ML-r2SCAN gives a Ni₃Pt/a-HfO₂ stack (remark: a learned potential made the glass) an unrelaxed work of adhesion of 1.96 J/m2.